Estimated by a model fitted to DFT

Cu(111)–N-terminated antiperovskite-structured Ti$_3$AlN(001) interface by ML-r2SCAN+rVV10 (remark: this method has passed no lab check, and failed one on pairs that react) → interface separation energy 2.57 J/m2
Pnma TlAgTe(001) on P41212 TeO2(101) by ML-r2SCAN+rVV10 → work of separation per unit area 0.61 J/m2
Zr$_2$Se(100) grown on ScGe(010) by ML-r2SCAN+rVV10 → work of separation per unit area 1.81 J/m2
Pnnm CuSe2(010) on I41md NbAs(001) by ML-r2SCAN+rVV10 → work of separation per unit area 2.73 J/m2